Estimates, from a fitted model

# ML-estimated refractive index; ML-estimated coefficient of linear thermal expansion [10⁻⁶/K]; ML-estimated band gap [eV]
Sr₂ZrGe₂O₈ (P4bm): 1.78, 8, 5.03
RbSn₂Cl₅: 1.96, 33, 3.95
HgAs₂C₂: 2.57, 16, 2.23
TiAg₆C₃O₁₁: 2.09, 18, 2.63
NaAlV₄O₁₂: 1.99, 9, 2.55
AlH₃NF₃: 1.43, 21, 9.51
Zn₀.₉₂₁₈Ni₀.₀₈₀₂Te₀.₉₇Sb₀.₀₂₈: 2.98, 10, 1.55
K₂O₄Tb₂: 1.84, 13, 5.42
Cd₂.₉Ge₀.₁As₂: 3.76, 13, 0.37
CoCl₃ (cobalt(III) chloride) (Pmmn): 2.01, 25, 2.52
KFeGe₃O₈: 1.74, 9, 3.07
Eu₂GeO₄ (P2₁/c): 1.98, 10, 2.35
LiAlGe2Os2O10: 2.19, 6.2, 1.69
Co₂Si₃Ni₃O₁₂: 1.96, 9, 3.26
CsScIrO₄ (Imma): 2.19, 12, 0.62
Tl₂SnI₆: 2.58, 30, 1.64
Y₂Mn₃SO₁₁: 1.94, 7.0, 2.20
NaMg₄In₃O₉: 1.88, 12, 4.37
BH₂NCl₁.₄₈Br₀.₅₂: 1.66, 32, 5.28
LiMgF₃: 1.39, 20, 11.84
Ba0.8Co0.2FeBO4: 1.94, 10, 2.16
La₀.₈₉Y₀.₁₁TaO₂N (Imma): 2.62, 9, 1.97
Cs₂Mn₂S₃O₁₂: 1.58, 20, 5.57
Na₁.₂Y₀.₀₄Nb₀.₉₆Cl₆: 1.84, 32, 2.81